Estimates for ideal, clean interfaces

compound & theory & remark & work of separation [J/m²] \\
\hline
cubic TaN (100)/Cr (100) & ML-r2SCAN+rVV10 & - & 2.3 \\
IrO2 (100)/YZn (110) & ML-r2SCAN+rVV10 & - & 4.7 \\
Im-3m Fe(100) on P-3m1 Ag2F(01-11) & ML-r2SCAN+rVV10 & - & 2.3 \\
Pt3Sn(111) on Si2N2O(010) (sinoite structure) & ML-r2SCAN+rVV10 & this method failed its lab check & 2 \\
W5Si3 (101)/monoclinic MoO2 (10-1) & ML-r2SCAN+rVV10 & - & 2.8 \\
Rb2PtCl6 (100)/Sr4As2O (001) & ML-r2SCAN+rVV10 & - & 0.3 \\
NaCl (100)/SrSnO3 (010) & ML-r2SCAN+rVV10 & - & 1.2 \\
Pm-3m NdZn(110) on P4/mbm RbAlF4(100) & ML-r2SCAN+rVV10 & this method failed a lab check: work of separation & 0.7 \\
InP (111)B/KYS2 (0001) & ML-r2SCAN+rVV10 & - & 0.6 \\
NiAs (10-10)/Cu3Al (100) & ML-r2SCAN+rVV10 & - & 2 \\
Pt3Ge2 (101)/Ti (0001) & ML-r2SCAN+rVV10 & - & 4.4 \\
Ni5Ge3 (110)/Zr3AlN (021) & ML-r2SCAN+rVV10 & - & 3.9 \\
Pm-3m ZrRu(111) on R-3c Ti2O3(0001) & ML-r2SCAN+rVV10 & - & 2.6 \\
monoclinic HfO2 (10-1)/CaCd2P2 (10-11) & ML-r2SCAN+rVV10 & - & 1 \\
monoclinic Al2O3 (100)/ilmenite-type CaSnO3 (01-12) & ML-r2SCAN+rVV10 & - & 1.7 \\
CaMg2As2 (0001)/cubic ZnS (110) & ML-r2SCAN+rVV10 & - & 0.8 \\